Estimates for ideal, clean interfaces

We ran estimated r2SCAN+rVV10 on PdTe (0001) on top of SrS (100) (remark: this method failed a lab check: work of separation) and found that its work of separation is 1.01 J/m^2.
When RbBr (110) on top of KZnF₃ (100) is calculated with estimated r2SCAN+rVV10, the work of separation is 0.52 J/m^2.
When Ir (100) on top of NdPdBi (110) is calculated with estimated r2SCAN+rVV10 (remark: this method failed a lab check: work of separation), the work of separation is 3.48 J/m^2.
When CrO₂ (100) on top of AlSb (111)B is calculated with estimated r2SCAN+rVV10 (remark: this method failed a lab check: work of separation), the work of separation is 1.26 J/m^2.
When BaCu₂Se₂ (001) on top of GaSb (110) is calculated with estimated r2SCAN+rVV10, the work of separation is 0.65 J/m^2.
When Cmcm HfTe5(010) on Pnnm Bi2O2S(021) is calculated with estimated r2SCAN+rVV10 (remark: this method failed a lab check: work of separation), the work of separation is 0.37 J/m^2.
When Pnma SrCO3(101) on Fm-3m KCl(100) is calculated with estimated r2SCAN+rVV10, the work of separation is 0.3 J/m^2.
We ran estimated r2SCAN+rVV10 on the interface between Ca (001) and Sc₂O₃ (110) (remark: this method failed a lab check: a work of adhesion's change between two substrates) and found that its work of separation is 1.2 J/m^2.
We ran estimated r2SCAN+rVV10 on Pm-3n Nb3Au(100) on R-3m KLaS2(0001) (remark: this method failed a lab check: work of separation) and found that its work of separation is 0.61 J/m^2.
We ran estimated r2SCAN+rVV10 on Mg (10-11) on top of BeO (10-10) (remark: this method failed a lab check: work of separation) and found that its work of separation is 0.57 J/m^2.
We ran estimated r2SCAN+rVV10 on YP (100) on top of MoC (10-10) and found that its work of separation is 2.02 J/m^2.
We ran estimated r2SCAN+rVV10 on DyH₂ (111) on top of TiIr₃ (111) and found that its work of separation is 3.05 J/m^2.
We ran estimated r2SCAN+rVV10 on Pm-3m YPt3(110) on Fm-3m Co(100) and found that its work of separation is 3.76 J/m^2.
When VB₂ (10-12) on top of TaB (001) is calculated with estimated r2SCAN+rVV10, the work of separation is 4.68 J/m^2.
When Pt (110) on top of Ru₂Si (010) is calculated with estimated r2SCAN+rVV10, the work of separation is 4.24 J/m^2.
We ran estimated r2SCAN+rVV10 on LaSn₃ (111) on top of CdBr₂ (0001) [4H polytype] (remark: this method failed a lab check: work of separation) and found that its work of separation is 0.39 J/m^2.
We ran estimated r2SCAN+rVV10 on the interface between Be (0001) and BeAl₂O₄ (101) (remark: this method failed a lab check: a work of adhesion's change between two substrates) and found that its work of separation is 1.16 J/m^2.
When P63/mmc Sr(10-11) on R3m KNO3(11-20) is calculated with estimated r2SCAN+rVV10 (remark: this method failed a lab check: work of separation), the work of separation is 1.2 J/m^2.
When MnGa (001) on top of TbMg (110) is calculated with estimated r2SCAN+rVV10, the work of separation is 2.57 J/m^2.
We ran estimated r2SCAN+rVV10 on PtSe₂ (0001) on top of RbTbSe₂ (10-11) (remark: this method failed a lab check: work of separation) and found that its work of separation is 0.27 J/m^2.
We ran estimated r2SCAN+rVV10 on Zr₃Te (101) on top of Li (110) and found that its work of separation is 1.5 J/m^2.
We ran estimated r2SCAN+rVV10 on Tl₂PtCl₆ (100) on top of MgSb₂O₆ (100) and found that its work of separation is 0.25 J/m^2.
When Pt(111) on Sr-ended SrZrO3(101) (orthorhombic perovskite structure) is calculated with estimated r2SCAN+rVV10 (remark: this method failed a lab check: a work of adhesion's change between two substrates), the work of separation is 1.22 J/m^2.
When P63/mmc Os(0001) on C2/c SrGa4O7(100) is calculated with estimated r2SCAN+rVV10 (remark: this method failed a lab check: work of separation), the work of separation is 2.76 J/m^2.
We ran estimated r2SCAN+rVV10 on TaSe₃ (10-1) on top of Ge (111) (remark: this method failed a lab check: work of separation) and found that its work of separation is 0.57 J/m^2.
When Nb₂B₃ (010) on top of IrAs₃ (110) is calculated with estimated r2SCAN+rVV10 (remark: this method failed a lab check: work of separation), the work of separation is 3.27 J/m^2.
We ran estimated r2SCAN+rVV10 on ZrN (100) on top of ScB₂ (10-11) and found that its work of separation is 1.97 J/m^2.
When SrMg₂N₂ (10-11) on top of LiZnN (100) is calculated with estimated r2SCAN+rVV10, the work of separation is 1.99 J/m^2.
We ran estimated r2SCAN+rVV10 on P4/nmm SmSF(001) on Pnma Bi2S3(100) and found that its work of separation is 0.42 J/m^2.
When Fd-3m ScNi2(111) on Fm-3m HfC(100) is calculated with estimated r2SCAN+rVV10, the work of separation is 2.98 J/m^2.
When CaSe (100) on top of ZnTiO₃ (10-14) is calculated with estimated r2SCAN+rVV10, the work of separation is 0.77 J/m^2.
We ran estimated r2SCAN+rVV10 on GeAsSe (001) on top of LiOH (001) and found that its work of separation is 0.25 J/m^2.